Output of a DFT surrogate for known or invented materials (not first-principles results):

Within ML-r2SCAN, the (101) surface of CaGa2Te4 in I422, No. 97 is found to have an ionization energy of 5.65 eV. Within ML-DD-RSH-CAM, Mg vacancy in Mg2CdZnTe4 in I-4 (remark: further charges may be stable) is found to have a (1−/0) level relative to the valence band maximum of 1.01 eV. the amorphous Al2O3–crystalline W3TaC4 interface was studied in ML-r2SCAN (remark: a learned potential made the glass; this method failed a lab check), where its effective work function equals 4.03 eV. The (0001) surface of LaWN3 in R3c, No. 161 was studied in ML-r2SCAN, where its surface energy equals 1.54 J m-2. glassy Si–La–Zr–O–N (23.1 at.% Si, 9.2 at.% La, 6.2 at.% Zr, 40 at.% O and 21.5 at.% N) was studied in ML-r²SCAN+rVV10 (remark: a learned potential made the glass), where its energy of formation from the elements equals -2.58 eV atom⁻¹. The (0001) surface of CaPdBi in P63/mmc, No. 194 was studied in ML-r2SCAN, where its vacuum work function equals 2.31 eV. the amorphous ZrO2–InNb interface was studied in ML-r2SCAN (remark: a learned potential made the glass), where its unrelaxed work of separation equals 0.70 J m-2. MoRuTaB6 in Pmma, No. 51 was studied in ML-r²SCAN, quasi-harmonic to first order, where its r²SCAN orientation-averaged coefficient of linear thermal expansion at 300 K equals 5.3 ppm/°C. Within ML-r2SCAN, Pu5AsS4 in I4/m, No. 87 (remark: without LO-TO splitting) is found to have a top zone-centre optical mode of 263 cm-1. Within ML-r2SCAN, the (110) surface of C16H12N2O5Pb in C2/c, No. 15 (from the bulk band edges) is found to have an ionization energy of 5.75 eV. Within ML-RPBE, the (110) surface of Ca3PN in Cmcm, No. 63 is found to have an adsorption energy of atomic nitrogen at the GGA-RPBE level of 0.33 eV. Ni3CdGe2 in P6/mmm, No. 191 was studied in ML-r2SCAN (remark: without LO-TO splitting), where its top zone-centre optical mode equals 313 cm-1.